Estimates for ideal, clean interfaces

| formula | theory | remark | work of separation (WoS) [J m⁻²] |
|---|---|---|---|
| LaGaO3(100) [Pnma]/K2SiF6(110) [Fm-3m] interface | ML-estimated r2SCAN+rVV10 | - | 0.54 |
| HoRh(110) [Pm-3m]/Bi2O2Se(103) [I4/mmm] interface | ML-estimated r2SCAN+rVV10 | this method failed a lab check: work of separation | 2.36 |
| Fe3O4(100) [Fd-3m]/PbZrO3(001) [Pbam] interface | ML-estimated r2SCAN+rVV10 | this method failed a lab check: work of separation | 1.99 |
| Ag2F(10-10) [P-3m1]/WN(10-10) [P-6m2] interface | ML-estimated r2SCAN+rVV10 | - | 1.49 |
| Nb(100) [Im-3m]/BaAg5(11-21) [P6/mmm] interface | ML-estimated r2SCAN+rVV10 | - | 2.39 |
| MoC(10-10) [P-6m2]/SrZrO3(100) [Pm-3m] interface | ML-estimated r2SCAN+rVV10 | this method failed a lab check: work of separation | 1.02 |
| Li3Sb(100) [Fm-3m]/InSb(100) [F-43m] interface | ML-estimated r2SCAN+rVV10 | - | 1.49 |
| FePt(001) [P4/mmm]/NbIr3(111) [Pm-3m] interface | ML-estimated r2SCAN+rVV10 | - | 4.98 |
| Sr4As2O(001) [I4/mmm]/HfO2(001) [P42/nmc] interface | ML-estimated r2SCAN+rVV10 | - | 1.2 |
| MoGe2(001) [Pnma]/PtTe2(0001) [P-3m1] interface | ML-estimated r2SCAN+rVV10 | - | 1.4 |
| RuGa2(001) [Fddd]/MoTe2(0001) [P63/mmc] interface | ML-estimated r2SCAN+rVV10 | - | 0.79 |
| Pt(100) [Fm-3m]/Li2Te(111) [Fm-3m] interface | ML-estimated r2SCAN+rVV10 | this method failed a lab check: work of separation | 1.52 |